Machine-learning estimates.

We ran ML-r2SCAN+U on a learned potential's paths on Oᵢ migration in Mg₂VO₄ (space group I4₁/amd) (ion charge: -2, path: the easiest) and found that its migration barrier is 0.15 eV.
We ran ML-r²SCAN on Y₉Sc₉Nb₃Co₃Sn₈ (space group R3m) and found that its estimated band gap is 0.00 eV.